At the ML-r2SCAN meta-GGA level, TlGaSi₇Te₁₂ [P1] (temperature: 300) shows a Tr(κ_L)/3 of the isotopically pure material at 300 K (BTE, r2SCAN functional) of 0.258 W m-1 K-1.